Machine-learning estimates, not calculations

At the ML-estimated HSE06 level, a complex of a carbon atom occupying an aluminum lattice site and copper at an interstitial site in α-Al2O3 (R-3c) shows an E_bind for (C_Al–Cu_i)²⁺ formed from C_Al⁺ + Cu_i⁺ (energy cost of separating the pair) of 1.23 eV. According to estimated HSE06, a complex of chromium at an interstitial site and iron at an interstitial site in c-Si has an E_bind for (Cr_i–Fe_i)²⁺ formed from Cr_i⁺ + Fe_i⁺ (energy cost of separating the pair) of 0.14 eV. At the surrogate HSE06 level, a complex of an aluminum atom occupying a gallium lattice site and a sulfur atom occupying an arsenic lattice site in zinc-blende GaAs (F-43m) shows an E_bind for Fermi energy at mid-gap (energy cost of separating the pair) of 0.07 eV. According to ML-HSE06, Cu on Zr's site next to Ti on Zr's site in monoclinic ZrO2 (P21/c) has an E_bind for (Cu_Zr–Ti_Zr)⁰ formed from Cu_Zr⁰ + Ti_Zr⁰ (energy cost of separating the pair) of 0.33 eV.